Estimated by a model fitted to DFT

scandium(0001) bonded to titanium nitride (001) (rock salt structure)
functional: estimated r2SCAN+rVV10
remark: this method has passed no lab check, and failed one on pairs that react
interface separation energy: 2.58 J m⁻²

Pm-3m YZn(110) on Fd-3m LuRh2(100)
functional: estimated r2SCAN+rVV10
work of separation per unit area: 3.64 J m⁻²

iron(II,III) oxide (110)/silver copper sulfide (110) interface
functional: estimated r2SCAN+rVV10
remark: this method failed a lab check: work of separation
work of separation per unit area: 0.88 J m⁻²

Nb3B2(110)/Ta2Ni(110) interface
functional: estimated r2SCAN+rVV10
work of separation per unit area: 5.44 J m⁻²

Fm-3m Cu(100) on Pm-3m CsPbCl3(100)
functional: estimated r2SCAN+rVV10
remark: this method failed a lab check: work of separation
work of separation per unit area: 0.66 J m⁻²

ScPt3(100)/PaAs2(001) interface
functional: estimated r2SCAN+rVV10
work of separation per unit area: 3.3 J m⁻²

SrPd5(10-10)/dimolybdenum boride (001) interface
functional: estimated r2SCAN+rVV10
work of separation per unit area: 4.41 J m⁻²

platinum(100)/Mo3Ga(100) interface
functional: estimated r2SCAN+rVV10
work of separation per unit area: 5.67 J m⁻²

trigonal silica(10-10)/zirconium trisulfide (001) interface
functional: estimated r2SCAN+rVV10
work of separation per unit area: 0.45 J m⁻²

magnesium(0001) bonded to lithium tantalate (10−10) (lithium niobate structure)
functional: estimated r2SCAN+rVV10
remark: this method failed a lab check: a work of adhesion's change between two substrates
interface separation energy: 1.16 J m⁻²

rhodium silicide (111)/tin(110) interface
functional: estimated r2SCAN+rVV10
work of separation per unit area: 2.55 J m⁻²

Nb5Te4(100)/niobium-tin(110) interface
functional: estimated r2SCAN+rVV10
work of separation per unit area: 1.89 J m⁻²